amorphous Ba63B32Zn5 oxynitride with 5% N by ML-r2SCAN+rVV10 (remark: a learned potential made the glass) -> Young's modulus 40.3 GPa
H-terminated diamond(111) contacted by ScAg by ML-r2SCAN with HSE06 band edges (remark: this method failed a lab check) -> electron barrier 4.39 eV
Na3SrGaS4 in P21/c by ML-r²SCAN -> estimated band gap 3.33 eV
a-Sn0.36Ge0.49Te0.15 by ML-r2SCAN+rVV10 (remark: a learned potential made the glass) -> Young's modulus 52.3 GPa